According to ML-r²SCAN with HSE06 band edges, a tellurium-on-antimony substitution in AlSb3N4 (P-43m, #215) (remark: further charges may be stable) has an ε(+/0) − Ev of 1.22 eV.
At the ML-r2SCAN level, CoZnB (Fddd, #70) shows a ħω_p of 2.11 eV.
According to ML-r²SCAN+rVV10, the (110) Ca4SiP4 surface (P-43n, #218) has a surface energy per unit area of 1.05 J/m2.
According to ML-HSE06, Mg2GeS4 (Cmcm) has an optical permittivity ε_opt of 4.99.
According to ML-r²SCAN+rVV10, P-Si-O glass (cation ratio P:Si = 55:45) (remark: a learned potential made the glass) has a formation energy per atom (E_form) of -2.54 eV per atom.
According to ML-r²SCAN+rVV10, amorphous Lu85Al9Sb6 oxynitride with 18% N (remark: a learned potential made the glass) has a mass density of 8.81 g/cc.
According to ML-r2SCAN, LaYCuAg (F-43m, #216) has a predicted band-gap energy of 0.00 eV.
At the ML-r2SCAN level, WGeB2 (Cmcm, #63) shows a shear modulus μ of 149 GPa.
According to ML-HSE06+SOC, an AlxGa1−xAs (x = 0.1875)/InP heterostructure on ZnSe(001) (remark: this method failed a lab check) has a conduction band offset of InP with respect to Al0.1875Ga0.8125As of -0.28 eV.
According to ML-r²SCAN with hybrid band edges, amorphous AlLuO3 on GaAs (remark: a learned potential made the glass; this method failed a lab check) has a ΔEc (barrier for electrons) of 2.16 eV.
At the ML-r2SCAN level, Mg-Si-Ta-La-O glass (cation ratio Mg:Si:Ta:La = 40:31:16:13) (remark: a learned potential made the glass) shows a formation energy per atom (ΔEf) of -3.06 eV per atom.
According to ML-r²SCAN+rVV10, an α-SrBr2(001)/α-GaGeTe(0001) junction, fit 2 (remark: this method failed a lab check) has a work of separation of 0.20 J/m2.